| compound | theory | remark | electron barrier [eV] |
|---|---|---|---|
| CaMg2 on AlP(001) | ML-r2SCAN with HSE06 band edges | this method failed a lab check | 0.26 |
| ZrCr2 on InGaP2(001) | ML-r2SCAN with HSE06 band edges | this method failed a lab check | 0.72 |
| CdS (0001)–ScRh₃ interface | ML-r2SCAN with HSE06 band edges | this method failed a lab check | -0.23 |
| Ni3Si on GaAs(001) | ML-r2SCAN with HSE06 band edges | this method failed a lab check | 0.68 |
| GdB2 on diamond(111) | ML-r2SCAN with HSE06 band edges | this method failed a lab check; 4f levels left out | 4.15 |
| PtGe2 on ZnTe(001) | ML-r2SCAN with HSE06 band edges | this method failed a lab check | 1.27 |
| VNi2Ga on AlN(0001) | ML-r2SCAN with HSE06 band edges | this method failed a lab check | 2.40 |
| InGaP₂ (001)–YRh interface | ML-r2SCAN with HSE06 band edges | this method failed a lab check | 0.54 |
| c-BN (110)–V interface | ML-r2SCAN with HSE06 band edges | this method failed a lab check | 3.18 |
| InAlAs₂ (110)–YNi₅ interface | ML-r2SCAN with HSE06 band edges | this method failed a lab check | 0.41 |
| F-terminated diamond (100)–LaPt₂ interface | ML-r2SCAN with HSE06 band edges | this method failed a lab check | 0.48 |
| RhAs on Si(001) | ML-r2SCAN with HSE06 band edges | this method failed a lab check | 0.61 |
| ZnO (0001̄)–W interface | ML-r2SCAN with HSE06 band edges | this method failed a lab check | 0.19 |
| ZnSe (110)–MoIr interface | ML-r2SCAN with HSE06 band edges | this method failed a lab check | 0.80 |
| Si (100)–La₃Sn₇ interface, with Mo segregated at the interface | ML-r2SCAN with HSE06 band edges | this method failed a lab check | 0.38 |
| AlN (0001)–V₂B₃ interface | ML-r2SCAN with HSE06 band edges | this method failed a lab check | 2.81 |
| GaN (101̄0)–TiPt₈ interface | ML-r2SCAN with HSE06 band edges | this method failed a lab check | 1.07 |
| Ge (100)–NbCrN interface | ML-r2SCAN with HSE06 band edges | this method failed a lab check | 0.54 |
| c-BN (110)–FeB₄ interface | ML-r2SCAN with HSE06 band edges | this method failed a lab check | 2.84 |
| 6H-SiC (0001)–WSi₂ interface | ML-r2SCAN with HSE06 band edges | this method failed a lab check | 1.55 |
| Si (100)–TaCo₂Ga interface, with S segregated at the interface | ML-r2SCAN with HSE06 band edges | this method failed a lab check | 0.39 |
| Ge (111)–Cr₃Ga interface | ML-r2SCAN with HSE06 band edges | this method failed a lab check | 0.56 |
| H-terminated diamond (100)–V₂AlC interface | ML-r2SCAN with HSE06 band edges | this method failed a lab check | 4.91 |
| Ge (110)–ZrPd₃ interface | ML-r2SCAN with HSE06 band edges | this method failed a lab check | 0.53 |
| Ge (110)–Zr₂Pd interface | ML-r2SCAN with HSE06 band edges | this method failed a lab check | 0.53 |
| GaSb (110)–Ta₃Au interface | ML-r2SCAN with HSE06 band edges | this method failed a lab check | 0.31 |
| Pt2Sn3 on Si(110), with segregated La | ML-r2SCAN with HSE06 band edges | this method failed a lab check | 0.59 |
| AlAs (001)–YPt₃ interface | ML-r2SCAN with HSE06 band edges | this method failed a lab check | 0.83 |
| Si (111)–TiRe interface, with C segregated at the interface | ML-r2SCAN with HSE06 band edges | this method failed a lab check | 0.38 |
| NbRh on InP(001) | ML-r2SCAN with HSE06 band edges | this method failed a lab check | 0.35 |
| Ge (111)–LuB₂ interface | ML-r2SCAN with HSE06 band edges | this method failed a lab check | 0.45 |
| AlN (101̄0)–LaGe interface | ML-r2SCAN with HSE06 band edges | this method failed a lab check | 2.39 |